Compound, Space group, Method, Hole mass [m₀]
Cs2CdS2, P21/c, ML-r2SCAN+rVV10, 5
LiH5P2O6, Cc, ML-DFT-r2SCAN, 9
Ca4SiSnS7, I-4m2, ML-DFT-r2SCAN, 0.6
SrLaHfN3, P21/m, ML-DFT-r2SCAN, 1.0
CrSbBr6, C2, ML-r2SCAN+rVV10, 2.3
BiBr2F, C2/m, ML-r2SCAN+rVV10, 1.7
MnSnBr4, C2/m, ML-r2SCAN+U+rVV10, 1.1
BaSr7Ti8O24, Pm-3m, ML-DFT-r2SCAN, 1.9
Li9Mn10O20, P1, ML-r2SCAN+U, 11
AgRb2Mn3Cl9, R-3m, ML-r2SCAN+U+rVV10, 4
CoCr2GeO6, R3, ML-r2SCAN+U, 7
LiAg3F6, Amm2, ML-DFT-r2SCAN, 7
Cd2PoI2, P-3m1, ML-r2SCAN+rVV10, 0.7
Ba(AsF6)2 (barium hexafluoroarsenate), P-1, ML-r2SCAN+U+rVV10, 22
Na8Ca3Mg4CdSb8, C2/c, ML-r2SCAN+rVV10, 0.5
BaCaIn2Cl6, R3, ML-r2SCAN+rVV10, 4
ScCrBr6, C2, ML-r2SCAN+U+rVV10, 2.3
PbF3, Cmme, ML-r2SCAN+rVV10, 2.4
Fr2PbF4, I4/mmm, ML-DFT-r2SCAN, 0.6
Sr2PoCl2, Cmmm, ML-r2SCAN+rVV10, 0.7
CaZnAsI, P3m1, ML-DFT-r2SCAN, 0.7
C16H12ZnF2N4O2, C2/c, ML-r2SCAN+rVV10, 9
ScInO4, P1, ML-DFT-r2SCAN, 4
C15H15AsCrO3Ti, P-1, ML-r2SCAN+rVV10, 26
CdBeTe2, C2, ML-r2SCAN+rVV10, 0.5
La2HfP2N6, P1, ML-DFT-r2SCAN, 1.0
Eu(NH3)2(BH4)2, Pbcn, ML-r2SCAN+rVV10, 31
RbBaCuO4, P21/m, ML-r2SCAN+U, 7
Ni2Ga2O5, Pm, ML-r2SCAN+U, 4
C15H12Cl2O2, P-1, ML-r2SCAN+rVV10, 9
AlVSe3, P21/m, ML-DFT-r2SCAN, 2.3
C10H16F3N5Os, C2/c, ML-r2SCAN+rVV10, 18